Values estimated by a neural network for materials that may not exist (not simulated directly)

ML-r2SCAN gives the (101̄) face of Zn₂Tl₄Be₃Hf₂Te₁₁ (No. 2) an ionization energy of 4.8 eV.

ML-r2SCAN gives the (11̄1) face of NbIn₂Zn₂N₅ (No. 1) an ionization energy of 5.1 eV.